Estimated by a model fitted to DFT

BN (F-43m), tantalum substituting for boron beside tantalum at a boron site by ML-estimated HSE06 => binding energy for Ta_B(0) + Ta_B(0) → Ta_B–Ta_B(0) 2.02 eV
InGaZnO4 (P2/m), one Cd atom in place of a host In atom and N substituting for O side by side, an ordered alloy by ML-estimated HSE06 => charge-neutral pair binding energy 0.5 eV
3C-SiC, Cr(i), q = +3 by ML-estimated r2SCAN => energy barrier for diffusion (excluding formation) 3.18 eV
ZrO2 (P21/c), -2 state of C substituting O and migrating via a O vacancy, monoclinic by ML-predicted r2SCAN => kinetic barrier to long-range diffusion 2.94 eV
TiN (Fm-3m), cadmium migration by the vacancy mechanism, rock-salt, on Ti's site, paired with a vacancy of Ti by estimated r2SCAN => kinetic barrier to long-range diffusion 3.38 eV
2H-WSe2 (P63/mmc), La replacing a W atom next to a H atom at an interstitial site by ML-predicted HSE06 => binding energy of the complex formed via La_W(-2) + H_i(+1) → La_W–H_i(-1) 1.19 eV
HfO2 (Pca21), P_Hf-H_i complex by ML-predicted HSE06 => binding energy associated with P_Hf(-1) + H_i(-1) → P_Hf–H_i(-2) 1.12 eV
beta-Si3N4 (P63/m), Al on Si's site next to interstitial vanadium (V, which isn't a vacancy) by estimated HSE06 => pair binding energy for neutral pair from neutral constituents (> 0 is attractive) 3.97 eV
diamond-cubic Ge (Fd-3m), N on the Ge sublattice as a nearest neighbour of one Zn atom in place of a host Ge atom by ML-HSE06 => binding energy (positive if they attract) (N_Ge(+1) + Zn_Ge(-2) → N_Ge–Zn_Ge(-1)) 1.41 eV
low quartz (SiO2), Ge on Si's site next to interstitial Be by ML-estimated HSE06 => neutral complex dissociation energy 1.34 eV
HfZrO4 (Pc), Sc on Hf's site next to interstitial O, an ordered alloy by ML-HSE06 => binding energy associated with Sc_Hf(-1) + O_i(+2) → Sc_Hf–O_i(+1) 0.82 eV
wurtzite GaN (P63mc), complex of arsenic at a nitrogen site and hafnium substituting for gallium by surrogate HSE06 => binding energy (positive if they attract) (As_N(0) + Hf_Ga(+1) → As_N–Hf_Ga(+1)) -0.17 eV
Si (Fd-3m), -1 state of Mn_i, diamond-cubic by ML-estimated r2SCAN => migration barrier 0.75 eV
2H-MoS2 (P63/mmc), N_i-O_i complex by surrogate HSE06 => binding energy (positive if they attract) (between neutral defects) 0.58 eV
wurtzite AlN, Li on Al's site next to Na on Al's site by ML-predicted HSE06 (remark: shallow levels aren't counted) => 0/-1 charge-state transition energy above the VBM 1.58 eV
Si2N2O (Cmc21), S hopping via vacancies, orthorhombic, on N's site, paired with a vacancy of N, charge -2 by surrogate HSE06 => energy barrier for diffusion (excluding formation) 4.99 eV